ML-estimated elastic modulus [VZnFe] = 169 GPa